Machine-learning estimates, not calculations

compound; space group; case; theory; migration barrier [eV]
diamond-cubic Si; Fd-3m; interstitial manganese (Mn_i) diffusion, q = -1; ML-estimated DFT-r2SCAN; 0.63
TiO2; I41/amd; Au migration by the interstitial mechanism, anatase, charge -1; surrogate DFT-r2SCAN; 1.01
wurtzite BeO; P63mc; interstitial vanadium diffusion, q = +2; surrogate DFT-r2SCAN; 1.95
ordered zinc-blende SiGe; F-43m; interstitial cadmium (Cd_i) diffusion, q = 0; ML-predicted DFT-r2SCAN; 1.07
tetragonal ZrO2; P42/nmc; interstitial gold (Au_i) diffusion, q = +1; ML-DFT-HSE06; 1.08
α-quartz SiO2; P3221; interstitial sulfur (S_i) diffusion, q = +2; estimated DFT-r2SCAN; 1.02
4H-SiC; P63mc; interstitial chromium (Cr_i) diffusion, q = +2; surrogate DFT-HSE06; 3.26
bulk 2H-WS2; P63/mmc; interstitial phosphorus (P_i) diffusion, q = +1; ML-estimated DFT-r2SCAN; 1.01
rock-salt TiC; Fm-3m; interstitial helium (He_i) diffusion; ML-DFT-r2SCAN; 0.91
ordered crystalline InGaZnO4; P2/m; interstitial phosphorus (P_i) diffusion, q = +3; ML-DFT-r2SCAN; 1.69
zinc-blende BAs; F-43m; interstitial silver (Ag_i) diffusion, q = 0; estimated DFT-r2SCAN; 1.08
YOF; R-3m; Ru migration by the interstitial mechanism, rhombohedral, charge +2; ML-estimated DFT-r2SCAN; 2.38